Surrogate-model predictions

Compound & System & Method & Remark & Thermodynamic charge transition level (-2/-4) from the valence band [eV] \\
\hline
m-HfO2 & Ca_Hf-Ca_Hf complex & ML-predicted HSE06 & shallow levels aren't counted & 2.04 \\